These calculated values have been blurred a little, so none is exact

Crystal & Case & Method & 0/-1 thermodynamic level (from VBM) [eV] \\
\hline
polar orthorhombic HfO2 & La substituting for Hf & approximate HSE06 & 1.05 \\